Machine-learning estimates, not calculations

crystal, system, theory, remark, result
3C-SiC, "Sr interstitial, q = +2", surrogate r2SCAN, -, kinetic barrier to long-range diffusion 2.24 eV
monoclinic HfO2, "Zr substituting for Hf paired with an extra, interstitial Ni atom", ML-HSE06, -, binding energy (positive if they attract) (Zr_Hf(0) + Ni_i(+1) → Zr_Hf–Ni_i(+1)) 0.04 eV
α-Al2O3, Fe on Al's site next to a vacancy of O, ML-predicted HSE06, shallow levels aren't counted, thermodynamic charge transition level (0/-1) from the valence band 4.77 eV